Neural-network predictions for materials that may not exist:

[ML-DFT (r2SCAN)] Ca3SeO6 [R-3]: high-frequency relative permittivity = 3.34
[ML-DFT (r2SCAN)] amorphous Co70P25Ga5 (remark: a learned potential made the glass): mass per unit volume = 7.90 g/cc
[ML-r2SCAN+rVV10] ordered CsSrSn₂Sb₀.₅As₂.₅ [P-1]: conduction-band effective mass = 0.48 mₑ
[ML-r2SCAN+rVV10] bilayer SnGa2S4 (remark: this method failed a lab check): reversible work of separation per unit interface area = 0.331 J/m2